According to ML-r2SCAN and HSE06, LiBiGeO₄ (space group Pnma, No. 62) has a high-frequency dielectric constant ε∞ of 3.8.
According to ML-DFT-r2SCAN, Lu₃BiS₁₂O₄₂ (space group P1̄, No. 2) has a high-frequency dielectric constant ε∞ of 2.6.
According to ML-r2SCAN+rVV10, a (001)-oriented surface of K₁₄Th₇P₂Pb₇Se₇S₂₈ (space group P2/m, No. 10) (from the bulk band edges) has an IP of 4.1 eV.
At the ML-DFT-r2SCAN level, BP (110) contacted by V₂AlC shows an interfacial energy γ of 1.0 J/m².
According to ML-r2SCAN+rVV10, C₁₄H₁₀Zn₅ (space group P1̄, No. 2) has a formation energy per atom of 0.0 eV/atom.
At the ML-DFT-r2SCAN level, ordered Hf₁.₅Ti₁.₅CuSb₂.₅P₁.₅ (space group P2₁/m, No. 11) shows a predicted energy gap of 0.0 eV.
At the ML-r2SCAN on a learned potential's paths level, V_B migration in Zr₂Mn₅B₄ (space group Fmmm, No. 69) (path: the easiest) shows a migration barrier of 2.0 eV.
According to ML-HSE06+SOC, Zn0.125Cd0.875S0.5625Te0.4375/InAs on InAs(001) (remark: this method failed a lab check) has a VBO (Zn₀.₁₂₅Cd₀.₈₇₅S₀.₅₆₂₅Te₀.₄₃₇₅ relative to InAs) of -0.5 eV.
According to ML-r2SCAN+U, Mn₄ZnMoO₈ (space group P3̄, No. 147) has a predicted energy gap of 1.2 eV.
According to ML-r2SCAN+rVV10, amorphous Bi64Mg36 oxide (remark: a learned potential made the glass) has a mass density (ρ) of 7.2 g cm⁻³.
According to ML-r2SCAN+rVV10, glassy molybdenum-nitrogen (48 at.% Mo and 52 at.% N, ρ = 2.712 g/cm³) (remark: a learned potential made the glass) has a formation energy of -0.2 eV/atom.
At the ML-DFT-r2SCAN level, InPd2Zn (space group Pm-3m) shows a shear modulus G of 30 GPa.
According to ML-DFT-r2SCAN, a (118)-oriented surface of CdBe₄Te₅ (space group I4̄m2, No. 119) has a surface energy σ of 0.4 J/m².
At the ML-DFT-r2SCAN level, ordered ScTiAl₀.₈₇₅Ga₀.₁₂₅O₅ (space group P1̄, No. 2) shows a bulk modulus B0 of 204 GPa.
According to ML-DFT-r2SCAN, LaOsAs (space group Cm) has a bulk modulus B0 of 103 GPa.
At the ML-r2SCAN+rVV10 level, CsTlGeSeS₂ (space group C2/m, No. 12) shows a shear modulus G of 7 GPa.